Machine-learning estimates for known or invented materials (not calculations)

formula	theory	electron barrier [eV]
Sn (100)/NaCl (110)	ML-r²SCAN+rVV10 with HSE06 band edges	2.96